Learned estimates of DFT results (not first-principles results).

With ML-r2SCAN, we obtain for Ni<sub>3</sub>PdPt<sub>4</sub> intermetallic (space group R-3m) an estimated band gap of 0.00 eV.

With ML-r2SCAN with HSE06 band edges, we obtain for beryllium substituting for boron (Be<sub>B</sub>) in GaB<sub>7</sub>O<sub>12</sub> (space group R-3) (in the growth that favours it most) (remark: further charges may be stable) a defect formation energy E^f for a mid-gap Fermi level of 0.47 eV.

Calculations on the potassium copper platinum sulfide KCuPtS<sub>3</sub> (space group P6<sub>3</sub>/mcm) with ML-HSE06+D3 yield an estimated band gap of 1.67 eV.

Calculations on Zr2TiV7C6 (space group P-3m1) with ML-r2SCAN yield a plasma frequency ω<sub>p</sub> of 2.68 eV.

Calculations on BaAg<sub>2</sub>SnSe<sub>3</sub>O (space group P1) with ML-r2SCAN and r2SCAN+rVV10 yield an ε<sub>s</sub> of 12.6.

With ML-HSE06, we obtain for Cs4Th2Cr2Se2S7 (space group C2/m) an estimated band gap of 1.91 eV.

With ML-r2SCAN, we obtain for an isolated Sr solute atom in Cr (space group P4<sub>1</sub>32) an enthalpy of dissolution of the solute from its elemental form of 5.59 eV.

Calculations on an YC<sub>2</sub> contact to AlP(110) with ML-r2SCAN with HSE06 band edges (remark: this method failed a lab check) yield a Φ<sub>Bn</sub> of 0.63 eV.

With ML-r2SCAN, we obtain for the zirconium gallium aluminum carbide Zr<sub>4</sub>GaAlC<sub>2</sub> (space group P-6m2) an estimated band gap of 0.00 eV.

Calculations on M′-fergusonite-structured YTaO<sub>4</sub>(010) covered by Ag(111) with ML-r2SCAN+rVV10 with HSE06 band edges yield a Φ<sub>Bn</sub> of 1.19 eV.

With ML-HSE06 + spin-orbit coupling, we obtain for the GaSb/In<sub>0.1875</sub>Al<sub>0.8125</sub>As<sub>0.5625</sub>Sb<sub>0.4375</sub> heterojunction, coherently strained to (001)-oriented In<sub>0.375</sub>Al<sub>0.625</sub>As (remark: this method failed a lab check) an electron barrier from GaSb into In<sub>0.1875</sub>Al<sub>0.8125</sub>As<sub>0.5625</sub>Sb<sub>0.4375</sub> of -0.02 eV.

Calculations on P4/nmm SnO(001) on Pa-3 PtP2(110), fit 2 with ML-r2SCAN+rVV10 (remark: this method failed a lab check) yield a W<sub>sep</sub> of 0.99 J/m2.

With ML-r2SCAN, we obtain for a neutral vacancy on the antimony sublattice (V<sub>Sb</sub>) in niobium tantalum antimonide Nb<sub>3</sub>TaSb<sub>2</sub> (space group P2<sub>1</sub>/m) (Sb-rich) an E<sub>f</sub> of 3.18 eV.

With ML-r2SCAN, we obtain for an isolated Ga solute atom in Ag an enthalpy of dissolution of the solute from its elemental form of -0.03 eV.

With ML-r2SCAN+rVV10 with HSE06 band edges, we obtain for PbTe(111) (Fm-3m) deposited on KMnF<sub>3</sub>(100) (Pm-3m) a hole barrier from PbTe into KMnF<sub>3</sub> of 1.67 eV.

With ML-HSE06 + spin-orbit coupling, we obtain for In0.625Ga0.375As/In0.75Ga0.25As0.375P0.625 on GaAs0.3125P0.6875(001) (remark: this method failed a lab check) an electron barrier from In<sub>0.625</sub>Ga<sub>0.375</sub>As into In<sub>0.75</sub>Ga<sub>0.25</sub>As<sub>0.375</sub>P<sub>0.625</sub> of 0.21 eV.